Neural-network predictions for real and hypothetical materials

## KBr(100) (Fm3̄m) deposited on AgAlSe₂(101) (I4̄2d)
ML-r2SCAN+rVV10 results
remark: this method failed a lab check
ideal work of separation (W_sep): 0.28 J/m^2

## ZnSe(100) (F4̄3m) deposited on Si₂N₂O(010) (Cmc2₁)
ML-r2SCAN+rVV10 results
remark: this method failed a lab check
ideal work of separation (W_sep): 1.37 J/m^2

## P63/mmc Dy(0001) on Pm-3m LaB6(111)
ML-r2SCAN+rVV10 results
remark: this method failed a lab check
ideal work of separation (W_sep): 2.63 J/m^2

## MoB(001) (I4₁/amd) deposited on YGa₂(0001) (P6/mmm)
ML-r2SCAN+rVV10 results
remark: this method failed a lab check
ideal work of separation (W_sep): 3.28 J/m^2